At the ML-r2SCAN+rVV10 level, bismuth sulfide (100) covered by TmNiSb(110) (remark: this method failed a lab check) shows an ideal work of separation of 1.37 J/m^2.

At the ML-r2SCAN+rVV10 with HSE06 band edges level, a Sb self-interstitial (Sb<sub>i</sub>) in barium silver antimonide BaAgSb (space group P6<sub>3</sub>/mmc, #194) (in the growth that favours it most) (remark: further charges may be stable) shows an energy of defect formation with the Fermi level at the gap centre of 1.48 eV.

At the ML-r²SCAN level, a dilute Al solute in W (space group Pm-3n) shows a heat of solution with respect to the pure elemental solute of 0.01 eV.

At the ML-r²SCAN level, non-crystalline Co-Zr (21 at.% Zr, balance Co) (remark: a learned potential made the glass) shows a formation energy per atom (E<sub>form</sub>) of -0.04 eV per atom.

At the ML-r2SCAN+rVV10 with HSE06 band edges level, a Mg-on-Cd substitution (Mg<sub>Cd</sub>) in cadmium zinc selenide Cd<sub>2</sub>ZnSe<sub>3</sub> (space group Imm2, #44) (remark: further charges may be stable) shows an ε(0/+) − E<sub>v</sub> of 0.01 eV.

At the ML-r2SCAN+rVV10 level, monoclinic bismuth vanadate (010) covered by indium niobate (010) (remark: this method failed a lab check) shows an ideal work of separation of 1.53 J/m^2.

According to ML-r²SCAN, NbIr on amorphous HfO2 (remark: a learned potential made the glass) has a rigid work of separation of 3.29 J/m^2.

At the ML-r²SCAN level, a MgGaGeN<sub>3</sub>(320) slab (space group Pna2<sub>1</sub>, #33) shows a γ<sub>surf</sub> of 1.87 J/m^2.

According to ML-HSE06+SOC, In0.1875Al0.8125P/In0.4375Al0.5625As0.4375P0.5625 on GaP(001) (remark: this method failed a lab check) has a ΔE<sub>v</sub> (In<sub>0.1875</sub>Al<sub>0.8125</sub>P relative to In<sub>0.4375</sub>Al<sub>0.5625</sub>As<sub>0.4375</sub>P<sub>0.5625</sub>) of -0.56 eV.

According to ML-HSE06 on a learned potential's paths, migration of the P interstitial in BaMgP<sub>2</sub>O<sub>7</sub> (space group Pmmn, #59) (ion charge: 2, path: the easiest) has a migration barrier E<sub>m</sub> of 1.01 eV.

According to ML-r2SCAN+rVV10, C<sub>14</sub>H<sub>14</sub>BrLuO<sub>4</sub> (space group P2<sub>1</sub>, #4) has a conduction-band effective mass of 7.1 m0.

According to ML-r2SCAN+rVV10 with HSE06 band edges, P42/mnm RuO2(110) on Immm Na2PtO2(010) (remark: this method failed a lab check) has an n-type SBH of 2.54 eV.

According to ML-r2SCAN+rVV10 with HSE06 band edges, Fm-3m HfO2(111) on F-43m LiAlSi(110), fit 2 has a ΔE<sub>v</sub> (HfO<sub>2</sub> relative to LiAlSi) of -4.10 eV.

According to ML-HSE, Ni on Nb's site in Sr2NbN3 (space group Cmce) (remark: further charges may be stable) has an ε(-/0) − E<sub>v</sub> of 1.60 eV.

At the ML-r²SCAN level, CsSc<sub>2</sub>ThAsTe<sub>3</sub> (space group P2, #3) shows a bulk elastic modulus of 39.2 GPa.

According to ML-r²SCAN, the calcium lutetium fluoride CaLuF<sub>5</sub> (space group C2/c, #15) has a r2SCAN-calculated ε<sub>inf</sub> of 2.25.

According to ML-r²SCAN, Cr<sub>2</sub>AgAu<sub>9</sub> intermetallic (space group P4/mmm, #123) has a plasma frequency of 5.18 eV.

At the ML-HSE06+SOC level, the interface of InAsP (P fraction 0.5) with Hg<sub>0.3125</sub>Cd<sub>0.25</sub>Mg<sub>0.4375</sub>S<sub>0.75</sub>Se<sub>0.25</sub>, (001) orientation, at the in-plane lattice constant of AlSb (remark: this method failed a lab check) shows a ΔE<sub>v</sub> (InAs<sub>0.5</sub>P<sub>0.5</sub> relative to Hg<sub>0.3125</sub>Cd<sub>0.25</sub>Mg<sub>0.4375</sub>S<sub>0.75</sub>Se<sub>0.25</sub>) of 0.86 eV.

According to ML-r2SCAN+rVV10, amorphous Ga39Zn38In14Al9 oxide (remark: a learned potential made the glass) has a formation energy per atom (E<sub>form</sub>) of -1.94 eV per atom.

According to ML-r²SCAN, AgMnGaTe3 (space group Cm) (at 300 K) has a lattice thermal conductivity κ<sub>pure</sub> of isotopically pure material of 2.08 W/mK.

According to ML-r2SCAN+rVV10, an aluminum(111)/lithium phosphate (010) stack (remark: this method failed a lab check) has an ideal work of separation of 0.43 J/m^2.

According to ML-r²SCAN, Zn<sub>6</sub>InGa<sub>2</sub>Sb<sub>3</sub>O<sub>18</sub> (space group Cm, #8) (remark: without LO-TO splitting) has a highest-frequency Γ mode without LO–TO splitting of 739 cm⁻¹.

According to ML-r²SCAN, niobium titanium oxide glass (Nb<sub>0.62</sub>Ti<sub>0.38</sub>O<sub>2.31</sub>) (remark: a learned potential made the glass) has an ε(0) of 27.1.

At the ML-r²SCAN level, the (131) surface of uranium molybdenum boride UMoB<sub>4</sub> (space group Cmmm, #65) shows a DFT-r2SCAN adsorption energy of atomic sulfur of -2.82 eV.

According to ML-r²SCAN, the tin zirconium oxide SnZr<sub>3</sub>O<sub>8</sub> (space group I-42m, #121) has an enthalpy of formation of -3.24 eV per atom.

According to ML-r²SCAN, Ti<sub>4</sub>GeC<sub>2</sub>S (space group P-6m2, #187) has a bulk elastic modulus of 175 GPa.

According to ML-GGA-PBEsol, V5Co2 (space group I4/mmm) has a ρ(300 K) of 30.8 uOhm cm.

At the ML-HSE level, the (010) surface of CsO3 (space group P21/c) (from the bulk band edges) shows a VBM depth below vacuum of 6.09 eV.

According to ML-r²SCAN, the barium lanthanum silicide Ba<sub>2</sub>La<sub>3</sub>Si<sub>4</sub> (space group P2<sub>1</sub>/c, #14) has a predicted electronic band gap of 0.00 eV.

According to ML-r2SCAN+rVV10, sodium magnesium silicon oxide glass (Na<sub>0.72</sub>Mg<sub>0.24</sub>Si<sub>0.04</sub>O<sub>0.68</sub>) (remark: a learned potential made the glass) has a density of 2.80 g/cm^3.

According to ML-r2SCAN and r2SCAN+rVV10, Fr<sub>5</sub>Li<sub>6</sub>AcAgSb<sub>5</sub> (space group P-1, #2) has a static relative permittivity of 14.1.

According to ML-r²SCAN, ZrNiP (space group P21/m) has a plasma frequency of 2.90 eV.